formula  space group  method  remark  result
amorphous 21.2La2O3–29.1SiO2–25.5ZrO2–24.2ZnO (mol%)  -  ML-r2SCAN+rVV10  a learned potential made the glass  Young's modulus 90 GPa
C10H12BrCuSO4  P-1, no. 2  ML-r2SCAN+rVV10  -  estimated band gap 2.1 eV
Li dissolved in Al at 450 K  -  ML-r2SCAN  -  free energy of segregation to grain boundaries -0.2 eV
AlAsP (P content 93.75%)/GaAsP (P content 18.75%) heterostructure, pseudomorphic on GaAs(001)  -  ML-HSE06 with spin–orbit coupling  this method failed a lab check  hole barrier from the first layer into the second -0.8 eV